Machine-learning estimates, not calculations

compound & symmetry & system & theory & remark & result \\
\hline
zinc-blende InP & F-43m & Re at an In site paired with substitutional Sb on the In sublattice & ML-estimated HSE06 & - & fixed-charge binding energy (q = +3) -0.47 eV \\
diamond cubic Si & Fd-3m & Au_Si-Fe_Si pair & ML-estimated HSE06 & - & binding energy at E_F = mid-gap 1.12 eV \\
rutile TiO2 & P42/mnm & Nb_Ti-Li_i pair & estimated HSE06 & shallow levels aren't counted & +2/+1 thermodynamic level (from VBM) 3.16 eV \\
rhombohedral LaAlO3 & - & single Sr atom replacing La and an interstitial Co atom side by side & ML-predicted HSE06 & - & complex binding energy, Sr_La(-1) + Co_i(+2) → Sr_La–Co_i(+1) 0.52 eV \\
AlAs & F-43m & Ni(Al) diffusing via V(Al) in charge state -2, zinc-blende & ML-estimated HSE06 & - & long-range migration barrier 2 eV \\
bixbyite In2O3 & Ia-3 & substitutional N on the O site in the first coordination shell of S substituting for O & ML-HSE06 & - & stabilization energy of the pair in N_O(+1) + S_O(0) → N_O–S_O(+1) 1.64 eV \\
ZrSiO4 & I41/amd & first-neighbour pair formed by a single Te atom replacing O and Ga occupying one Zr site & surrogate HSE06 & shallow levels aren't counted & 0/-1 thermodynamic level below the CBM 4.24 eV \\
Y2O3 & - & Ge_int in the +2 charge state, bixbyite & ML-estimated HSE06 & - & migration enthalpy 1.68 eV \\